compound; space group; method; shear modulus [GPa]
Cu2SrNiO4; P4/mmm; ML-r2SCAN; 62
Ba6Ga3O; P21; ML-r2SCAN; 10.0
Ti2Ir3Zr5; Ibam; ML-r2SCAN; 50
Al11CdMg17; Cm; ML-r2SCAN; 26.3